Estimates for ideal, clean interfaces

Crystal; Theory; Interface separation energy [J m-2]
tetragonal CoPt(101)/hexagonal vanadium diboride (10-12); estimated r2SCAN+rVV10; 3.96